Estimates from a network trained on simulations for known or invented materials (not simulated directly).

ML-HSE06 gives triclinic C20H44Na2N4 in P-1 an estimated fundamental gap including spin–orbit effects of 3.86 eV.
ML-r²SCAN+rVV10 predicts that tetragonal Sr2MnPd3Sn4 in P-4m2 has an ε_2 at 1.25 eV excluding the intraband (Drude) term of 22.3.
ML-r2SCAN predicts that trigonal Y2IrGa6 in P-3m1 has a plasma frequency along the direction where it is highest of 4.27 eV.
ML-r2SCAN gives hexagonal LaSn3B2 in P6/mmm a longitudinal sound velocity v_L of 4.48 km s⁻¹.
ML-r2SCAN gives hexagonal Hf6RhBi2 in P-62m an ε_2 at 0.5 eV excluding the intraband (Drude) term of 39.2.
ML-r²SCANh gives orthorhombic CdZn2S3 in Cmc2_1 an estimated min. direct gap of 2.91 eV.
ML-r²SCAN+rVV10 gives orthorhombic NiV2Se5 in Cmcm a Poisson ratio of 0.275.
ML-r2SCAN predicts that monoclinic Ca6Ni2Au in C2/m has a ΔE_f with SOC of -0.18 eV/atom.
ML-r2SCAN gives tetragonal K2ScSi4O10F in I4/m an estimated slope of the minimum direct gap vs. ln(V/V_0) of -3.15 eV.
ML-HSE06 gives the (0001) surface of CaBi3Ge3As5O24 in P3 (from the bulk band edges) an electron affinity of 1.79 eV.
ML-r2SCAN gives the (11-20) facet of hexagonal NdRh3Si2 in P6/mmm a scalar surface stress ½ Tr f (positive if tensile) of 1.79 N/m.
ML-r2SCAN predicts that monoclinic TbMg2TaO6 in C2/c (remark: 4f moments left out) has a total magnetic moment per atom of 0.000 μB per atom.